{"compound": "NbTa3Tm4As8", "space_group": "P-3m1, trigonal", "method": "ML-DFT-r2SCAN", "remark": "4f levels left out", "estimated band gap [eV]": 0.00}
{"compound": "YZrTiAu9", "space_group": "P-3m1", "method": "ML-DFT-r2SCAN", "estimated band gap [eV]": 0.00}
{"compound": "La3ZnIr3", "space_group": "C2/m", "method": "ML-DFT-r2SCAN", "estimated band gap [eV]": 0.00}
{"compound": "CaGe2AsSe6", "space_group": "R3, rhombohedral", "method": "ML-DFT-r2SCAN", "estimated band gap [eV]": 0.04}